Output of a DFT surrogate for possibly hypothetical materials (not first-principles results)

Calculations on monoclinic SnSbSeSCl [C2/m, #12] with ML-HSE06+D3 yield a predicted Eg^dir of 1.3 eV.

With ML-r²SCAN+U, we obtain for trigonal Ba₂Pu₂CdCu₂IrO₁₄ [P3m1, #156] a predicted Eg^dir of 0.6 eV.